Rough figures, taken from calculations and perturbed at random

Formula	Space group	System	Method	Pairing energy (positive = bound) for Mg$_\text{Hf}^{2-}$ + N$_\text{O}^{-}$ → (Mg$_\text{Hf}$-N$_\text{O}$)$^{3-}$ [eV]
HfO2	Pca21	Mg on Hf's site next to N on O's site	approximate hybrid DFT (HSE06)	-0.9